Machine-learning estimates, not calculations

cubic SiC (silicon carbide) (No. 216), diffusion of the Ru(C)-V(C) complex, 3C, q = -2 / ML-predicted DFT-r2SCAN / migration barrier 4.63 eV